ML estimates for possibly hypothetical materials (not first-principles results):

With ML-hybrid DFT (HSE06), we obtain for CIr$_{2}$Sr$_{3}$ (space group C2/c) a predicted bandgap of 0.00 eV. With ML-hybrid DFT (HSE06), we obtain for SF (space group P1) a predicted bandgap of 3.58 eV. With ML-hybrid DFT (HSE06), we obtain for pyrochlore O$_{7}$Pt$_{2}$Tl$_{2}$ a predicted bandgap of 1.90 eV. Calculations on KLiS (space group P4/nmm) with ML-GW (G₀W₀@r2SCAN) yield a predicted bandgap of 5.36 eV. Calculations on CrIrO$_{3}$ (space group C2/c) with ML-hybrid DFT (HSE06) yield a predicted bandgap of 2.10 eV. Calculations on Ge$_{2}$LiTe$_{3}$Tl$_{2}$ (space group R-3m) with ML-hybrid DFT (HSE06) yield a predicted bandgap of 0.05 eV. Calculations on Co$_{2}$FeI$_{4}$N$_{7}$V (space group P-1) with ML-hybrid DFT (HSE06) yield a predicted bandgap of 1.25 eV. With ML-hybrid DFT (HSE06), we obtain for As$_{6}$Ba$_{5}$Be$_{2}$Ge$_{2}$ (space group C2) a predicted bandgap of 0.75 eV. Calculations on BiNbO$_{6}$Zr (space group P-31c) with ML-hybrid DFT (HSE06) yield a predicted bandgap of 3.03 eV. With ML-hybrid DFT (HSE06), we obtain for Zn2Ni3SbO8 (space group P2) a predicted bandgap of 1.38 eV. With ML-hybrid DFT (HSE06), we obtain for F$_{34}$Ga$_{3}$Rh$_{2}$Sr$_{8}$ (space group C2/m) a predicted bandgap of 1.75 eV. Calculations on S$_{2}$SeTl (space group P1) with ML-hybrid DFT (HSE06) yield a predicted bandgap of 1.49 eV. Calculations on Ba$_{2}$NbS$_{6}$Sc (space group R-3m) with ML-DD-r2SCANH with spin-orbit coupling yield a predicted bandgap of 0.80 eV. With ML-hybrid DFT (HSE06), we obtain for Cs$_{2}$H$_{6}$K$_{2}$Mg (space group P1) a predicted bandgap of 3.81 eV. With ML-hybrid DFT (HSE06), we obtain for AgAu$_{2}$NaO$_{6}$Ti$_{2}$ (space group C2) a predicted bandgap of 2.16 eV. With ML-hybrid DFT (HSE06), we obtain for Hg$_{3}$O$_{16}$PdPt$_{3}$Sc$_{4}$ (space group C2/m) a predicted bandgap of 2.53 eV. Calculations on F$_{4}$H$_{3}$K (space group R-3c) with ML-hybrid DFT (HSE06) yield a predicted bandgap of 9.99 eV. Calculations on RaSrTi2O6 (space group P4/mmm) with ML-DD-r2SCANH with spin-orbit coupling yield a predicted bandgap of 3.61 eV. Calculations on CrBr$_{2}$ (chromium(II) bromide) (space group P-3m1) with ML-hybrid DFT (HSE06) yield a predicted bandgap of 2.64 eV. With ML-hybrid DFT (HSE06), we obtain for GaNOF4 (space group P4bm) a predicted bandgap of 4.63 eV. Calculations on CuIn2NpCl6 (space group R3) with ML-hybrid DFT (HSE06) yield a predicted bandgap of 3.48 eV. With ML-hybrid DFT (HSE06), we obtain for LaLi$_{2}$O$_{4}$Y (space group P6$_{3}$cm) a predicted bandgap of 5.20 eV. Calculations on AgCs$_{3}$O$_{2}$ (space group Ibam) with ML-DD-r2SCANH with spin-orbit coupling yield a predicted bandgap of 3.40 eV. With ML-hybrid DFT (HSE06), we obtain for NbS$_{4}$Ti (space group P-3m1) a predicted bandgap of 0.00 eV.